Within ML-r2SCAN, Al₄GeO₈ in P4₃2₁2 is found to have an electronic part of the relative permittivity (ε_el) of 3.09.
Within ML-r2SCAN, C9H16N2O4S in P21 is found to have a r2SCAN electronic dielectric constant of 2.55.
Within ML-HSE06, TbNi(MoO₄)(OH)₃ in Pnma is found to have an electronic part of the relative permittivity (ε_el) of 3.34.
Sr₈In₂H₃₂C₁₃O₁₇ in P1̄ was studied in ML-HSE06, where its electronic part of the relative permittivity (ε_el) equals 2.69.
Ba14GeSb2Te12O9 in P-1 was studied in ML-HSE06, where its electronic part of the relative permittivity (ε_el) equals 5.54.
Within ML-HSE06, BeCuO₂ in I4₁/amd is found to have an electronic part of the relative permittivity (ε_el) of 4.17.
K₃AsSe₃ in P2₁3 was studied in ML-r2SCAN, where its electronic part of the relative permittivity (ε_el) equals 3.95.
chalcopyrite zinc silicon nitride was studied in ML-HSE06, where its electronic part of the relative permittivity (ε_el) equals 4.65.
Within ML-HSE06, As₂Se₂S in P1̄ is found to have an electronic part of the relative permittivity (ε_el) of 7.44.
Within ML-r2SCAN, AgSmSnO₄ in P4/nmm is found to have an electronic part of the relative permittivity (ε_el) of 4.49.
Within ML-r2SCAN, Te₅As₂P₂PdPb₂ in C2/c is found to have an electronic part of the relative permittivity (ε_el) of 17.4.
Within ML-r2SCAN and r2SCAN+rVV10, La3BiO7 in Cmcm is found to have an electronic part of the relative permittivity (ε_el) of 4.63.
potassium ditungstate in Pm was studied in ML-r2SCAN, where its electronic part of the relative permittivity (ε_el) equals 4.08.
MgGa2SiAs4 in I-42m was studied in ML-r2SCANh, where its electronic part of the relative permittivity (ε_el) equals 9.6.
NaBaBiWO₆ in P2₁/m was studied in ML-HSE06, on the structure from r2SCAN, where its ε_∞ (HSE06) equals 4.01.
Within ML-r2SCAN+U and HSE06, Ba₂Lu₄Ni₃As₆O₂₂ in P2/c is found to have an electronic part of the relative permittivity (ε_el) of 3.54.